Formula, Symmetry, Functional, Remark, Highest zone-center phonon [cm⁻¹]
Ba4 F12 Mg1 O2 Zn3, No. 227, ML-r2SCAN+U, without LO-TO splitting, 593
paracelsian (barium aluminosilicate), -, ML-r²SCAN, without LO-TO splitting, 1120
F6 Rb4 Ru1, No. 167, ML-r²SCAN, without LO-TO splitting, 419
Al2 Ce1 N3, No. 36, ML-r²SCAN, without LO-TO splitting, 786
Tc3Sb49As7W21, Im-3m, ML-r²SCAN, without LO-TO splitting, 259
Bi1 Co2 Se5 Y1, No. 11, ML-r2SCAN+rVV10, without LO-TO splitting, 255
F7 K3 Nb2 O5 Te1, No. 2, ML-r2SCAN+rVV10, without LO-TO splitting, 936
ZrZn3GeO6, P31m, ML-r²SCAN, without LO-TO splitting, 690
Ba2 Ca1 N2, No. 36, ML-r2SCAN+rVV10, without LO-TO splitting, 436
Nb1 O48 Sb31, No. 1, ML-r²SCAN, without LO-TO splitting, 768
As2 Ca2 Mn1, No. 36, ML-r2SCAN+rVV10, without LO-TO splitting, 259
Sr3Bi2WN6, P2, ML-r2SCANh, without LO-TO splitting, 944
Au3 Ca1 Mo3, No. 176, ML-r2SCAN+rVV10, without LO-TO splitting, 255
Ag1 Ge1 Pr1 Se6 Zr1, No. 2, ML-r2SCANh, without LO-TO splitting, 286
SiGe3As4Pt4, P-1, ML-r²SCAN, without LO-TO splitting, 382
Ag2La2Ti3O10, I4/mmm, ML-r²SCAN, without LO-TO splitting, 860
C4H6CrO5, No. 31, ML-r2SCAN+rVV10, without LO-TO splitting, 3240
Cu1 La12 Ni5 O24, No. 2, ML-r2SCAN+U, without LO-TO splitting, 621
Co15 K10 Mn1 O36 Sb4, No. 2, ML-r2SCAN+U, without LO-TO splitting, 700
BaSn2VF8, P-1, ML-r2SCAN+U, without LO-TO splitting, 452
Co1 K4 O3, No. 57, ML-r2SCAN+U, without LO-TO splitting, 603
H8 K1 Li3 N4, No. 82, ML-r²SCAN, without LO-TO splitting, 3560
Na2LaYS4, P2/m, ML-r²SCAN, without LO-TO splitting, 282
Ba2 Mn1 O6 Ti1, No. 225, ML-r2SCAN+U, without LO-TO splitting, 706
C6H14Cl5MoN2O2, No. 2, ML-r²SCAN, without LO-TO splitting, 3405
As2 Ge1 O10 Sr1 Zn2, No. 148, ML-r²SCAN, without LO-TO splitting, 875
Sc9V3Bi4C3, C2/m, ML-r²SCAN, without LO-TO splitting, 662
Cs1 Mo3 O8 Y1, No. 156, ML-r2SCAN+U, without LO-TO splitting, 784
Ac6 Se12 W1, No. 148, ML-r²SCAN, without LO-TO splitting, 213
Mg1 O6 Ti2 Zn1, No. 15, ML-r²SCAN, without LO-TO splitting, 817
Mo1 O8 Sr2 W1, No. 82, ML-r²SCAN, without LO-TO splitting, 941
Al2 Be1 O9 Ta2, No. 9, ML-r2SCAN+U, without LO-TO splitting, 960